At the ML-r2SCAN+rVV10 level, monoclinic Pd2Sb2O7 (001) in C2, #5 shows a surface energy of 0.96 J/m². At the ML-DFT (r2SCAN) level, the (001) surface of Pt2InGe in P4/mmm shows a surface energy of 0.81 J/m². At the ML-DFT (r2SCAN) level, triclinic Ca2Mg5CdB4O14 (010) in P1, #1 shows a surface energy of 1.05 J/m². According to ML-DFT (r2SCAN), orthorhombic CaAg6O4 (113) in Pnna, #52 has a surface energy of 0.78 J/m². According to ML-r2SCAN+rVV10, the (0001) surface of HfSnBr6 in P-31c has a surface energy of 0.11 J/m². According to ML-DFT (r2SCAN), orthorhombic Y2ScOsSi8 (010) in Pmc21, #26 has a surface energy of 1.41 J/m². According to ML-DFT (r2SCAN), orthorhombic S3ZnO4 (100) in Pmn21, #31 has a surface energy of 0.21 J/m². According to ML-r2SCAN+rVV10, orthorhombic InAl2Sb3 (100) in Amm2, #38 has a surface energy of 0.63 J/m². At the ML-DFT (r2SCAN) level, hexagonal Hf4GeC2S (0001) in P-6m2, #187 shows a surface energy of 1.66 J/m². According to ML-DFT (r2SCAN), the (10-3) surface of Y2Sc2Zr2BeB11 in Pm has a surface energy of 2.32 J/m². At the ML-DFT (r2SCAN) level, orthorhombic ZrNbN2 (102) in Pbcm, #57 shows a surface energy of 2.20 J/m². According to ML-r2SCAN+rVV10, tetragonal Y2AlPd3Se6O3 (112) in P-4m2, #115 has a surface energy of 0.85 J/m². According to ML-DFT (r2SCAN), the (110) surface of NbIn in Cmme has a surface energy of 1.26 J/m². At the ML-DFT (r2SCAN) level, triclinic GdPaO4 (010) in P-1, #2 shows a surface energy of 1.02 J/m². According to ML-r2SCAN+rVV10, cubic K3SbSe3 (111) in P213, #198 has a surface energy of 0.35 J/m². According to ML-r2SCAN+rVV10, orthorhombic Zr5Sn3 (210) in Pnma, #62 has a surface energy of 1.77 J/m². According to ML-r2SCAN+rVV10, orthorhombic Ba2PdIr4 (201) in Pnma, #62 has a surface energy of 1.30 J/m². According to ML-DFT (r2SCAN), rhombohedral PbTb3Te4 (10-11) in R-3m, #166 has a surface energy of 0.48 J/m². At the ML-r2SCAN+rVV10 level, monoclinic Cu2WSe3 (20-1) in C2/m, #12 shows a surface energy of 0.27 J/m². According to ML-DFT (r2SCAN), the (101) surface of Ba5Zn2V2O11F2 in I4/mmm has a surface energy of 0.68 J/m². At the ML-DFT (r2SCAN) level, tetragonal Cu4CdCoSn2S8 (001) in P-42m, #111 shows a surface energy of 0.41 J/m². At the ML-r2SCAN+U level, a (121)-oriented surface of orthorhombic magnesium ferrite (MgFe2O4) in Pnma, #62 shows a surface energy of 1.31 J/m². At the ML-DFT (r2SCAN) level, monoclinic La3ZrSc16Ru20 (101) in C2, #5 shows a surface energy of 1.78 J/m². According to ML-DFT (r2SCAN), rhombohedral LaCo3Al4 (11-26) in R-3, #148 has a surface energy of 1.51 J/m². At the ML-r2SCAN+rVV10 level, tetragonal Y9Al7Zn4Ga8Ag14 (112) in P-4m2, #115 shows a surface energy of 1.38 J/m². According to ML-DFT (r2SCAN), orthorhombic V3Ni4Si4 (103) in Immm, #71 has a surface energy of 2.09 J/m². According to ML-DFT (r2SCAN), trigonal KRa2Nb3O9 (0001) in P-3, #147 has a surface energy of 0.70 J/m². At the ML-DFT-PBEsol level, tetragonal PrOsPO (001) in P4/nmm, #129 shows a surface energy of 1.36 J/m². According to ML-DFT (r2SCAN), tetragonal ZrPt4 (121) in I4/m, #87 has a surface energy of 1.81 J/m². At the ML-DFT (r2SCAN) level, orthorhombic Ni2In (013) in Immm, #71 shows a surface energy of 1.32 J/m². According to ML-DFT (r2SCAN), rhombohedral BaSrNiGe (11-20) in R3m, #160 has a surface energy of 0.53 J/m². According to ML-r2SCAN+rVV10, a (110)-oriented surface of tetragonal calcium metavanadate (CaV2O6) in P42/mnm, #136 has a surface energy of 0.49 J/m².